Zn2FeSc3O8 (R-3m) | ML-r²SCAN+U | effective mass of a hole (m*h) 2.96 m_0
SrLuYO₄ (P6̄) | ML-DFT (r2SCAN) | effective mass of a hole (m*h) 3.12 m_0
Ba₂₄Nb₁₅VO₆₄ (R3m) | ML-DFT (r2SCAN) | effective mass of a hole (m*h) 11.2 m_0
C₁₀H₁₃N₃O₆ (P1) | ML-r²SCAN+rVV10 | effective mass of a hole (m*h) 9.0 m_0
Rb2CeAg2Se4 (C2/m) | ML-r²SCAN+rVV10 | effective mass of a hole (m*h) 1.26 m_0
LaFeGeO₅ (C2/c) | ML-DFT (r2SCAN) | effective mass of a hole (m*h) 3.5 m_0
K₂AcScTe₄ (P2/m) | ML-r²SCAN+rVV10 | effective mass of a hole (m*h) 0.64 m_0
MgAu₂GeS₄ (I222) | ML-r²SCAN, averaged at 300 K, over all directions | mean hole effective mass mh* 0.75 m_0